* RaLaAuS3 in Cmcm: ML-r²SCAN+rVV10 estimated E_gap 2.08 eV
* Nb7Mo4OsO32 in P1: ML-HSE formation energy per atom -2.27 eV/atom
* Mo-terminated cubic perovskite-type SrMoO₃(001) covered by Cu(001): ML-r²SCAN+rVV10 (remark: this method failed a lab check) work of separation (WoS) 1.77 J/m^2
* melt-quenched amorphous Zr-Si (42 at.% Si, balance Zr): ML-r²SCAN (remark: a learned potential made the glass) dens. 5.61 g/cm³
* Th5N6F2 in R-3m, neutral Th vacancy, Th-rich: ML-r²SCAN defect formation enthalpy ΔHf 9.48 eV
* Ta₃Bi/amorphous SiO₂ interface: ML-r²SCAN (remark: a learned potential made the glass; this method failed a lab check) gate electrode EWF 4.24 eV
* rhombohedral TlAlS₂ in R-3m, rhombohedral, (10-110) facet, from the bulk band edges: ML-r²SCAN+rVV10 valence band maximum below the vacuum level 5.08 eV
* amorphous Si52Ga34Y14 oxide: ML-r²SCAN with HSE06's shift (remark: a learned potential made the glass; this method failed a lab check) estimated Tauc band gap 5.23 eV
* rhombohedral Sr₃La₄SbRhO₁₃ in R-3m, rhombohedral: ML-r²SCAN (remark: without LO-TO splitting) maximum zone-center phonon frequency (no LO-TO splitting) 670 1/cm
* R3c LiTaO3(11-20) on Pmc21 ScAlN2(010) [wurtzite (10-10)]: ML-r²SCAN+rVV10 with HSE06 band edges valence band step from ScAlN₂ to LiTaO₃ -2.32 eV
* orthorhombic lutetium orthotantalate in Pnc2, orthorhombic, vacant O site: ML-HSE (remark: further charges may be stable) (0/+) CTL above the VBM 4.19 eV
* orthorhombic HfTi₂O₃ in Cmcm, orthorhombic, (1 0 0) facet: ML-r²SCAN γ_surf 1.45 J/m^2
* Sc₃CoC₄ on Ge(001): ML-r²SCAN with HSE06 band edges (remark: this method failed a lab check) n-type Schottky barrier height 0.36 eV
* tetragonal Zn₂NdTaO₆ in P4₂/m, tetragonal, at 300 K: ML-r²SCAN lattice thermal conductivity without isotope scattering 3.4 W/(m K)
* film of F-43m ZnS(110) on Fd-3m Ge(110), lattice match 2: ML-r²SCAN+rVV10 with HSE06 band edges valence band step from Ge to ZnS -2.18 eV
* K on AlSb(110): ML-r²SCAN specific interface energy γi -0.59 J/m^2
* triclinic AgCoP₂O₇ in P1, triclinic: ML-r²SCAN+U and HSE06 static dielectric constant κ 11.2
* monoclinic BaSrSc₄O₈ in P2₁/c, monoclinic: ML-r²SCAN+rVV10 shear modulus G 71 GPa
* hexagonal Ti₃Ni₆Ge₁₁B in P-62m, hexagonal: ML-r²SCAN shear modulus G 71 GPa
* melt-quenched amorphous hafnium silicon lanthanum oxide (Si/(Hf+Si+La) = 0.2, La/(Hf+Si+La) = 0.19): ML-r²SCAN+rVV10 (remark: a learned potential made the glass) dens. 7.41 g/cm³
* melt-quenched amorphous tantalum barium hafnium oxide (Ba/(Ta+Ba+Hf) = 0.28, Hf/(Ta+Ba+Hf) = 0.11): ML-r²SCAN+rVV10 (remark: a learned potential made the glass) modulus of elasticity 71 GPa
* Fm-3m Al(110) on I4/mmm Sr2TiO4(001): ML-r²SCAN+rVV10 with HSE06 band edges (remark: this method failed a lab check) n-type Schottky barrier height -0.06 eV
* Bi2Si2O7 in P21/c, (100) surface: ML-r²SCAN valence band maximum below the vacuum level 5.64 eV
* trigonal CsCdInBr₆ in P312, trigonal: ML-r²SCAN+rVV10 estimated E_gap 3.30 eV
* orthorhombic ordered FrBr₀.₂₅Cl₀.₇₅ in Cmmm, orthorhombic: ML-HSE estimated E_gap 5.26 eV
* trigonal TlSc(SO₄)₂ in P-3m1, trigonal: ML-r²SCAN average electron effective mass 1.51 m_e
* I4/mcm CuAl₂(211) on R-3m CuGaO₂(01-12): ML-r²SCAN+rVV10 with HSE06 band edges (remark: this method failed a lab check) n-type Schottky barrier height 0.69 eV
* monoclinic SnThO₄ in P2/c, monoclinic: ML-r²SCANh (remark: without LO-TO splitting) maximum zone-center phonon frequency (no LO-TO splitting) 715 1/cm
* ZrGe2O2 in Cmmm, (010) surface: ML-r²SCAN E_vac − EF 4.70 eV
* tetragonal InP₃N₆ in I-42d, tetragonal: ML-r²SCAN average electron effective mass 0.71 m_e
* MnP-type NiSi(011) covered by Ni(111): ML-r²SCAN+rVV10 (remark: this method failed a lab check) work of separation (WoS) 3.81 J/m^2
* V-doped Ru at 750 K: ML-r²SCAN Gibbs free energy of grain boundary segregation -0.18 eV